At the ML-r²SCAN+rVV10 level, MoSe₂(0001) covered by KPrO₂(101̄4) (remark: this method failed a lab check) shows an ideal work of separation of 0.38 J/m².
At the ML-r2SCAN level, BaPu₂Sc₃NiS₆(2 0 1) in Amm2 shows a surface energy σ of 0.76 J/m².
According to ML-r2SCAN, HoTi₂Pt₄(101̄0) in P6₃/mcm has a ΔE_H* (r2SCAN) of -0.86 eV.
According to ML-r²SCAN+U, Ra₂Pa₂V₄Hg₆O₂₃ in P6₃mc (remark: without LO-TO splitting) has a highest-frequency Γ mode without LO–TO splitting of 921 cm⁻¹.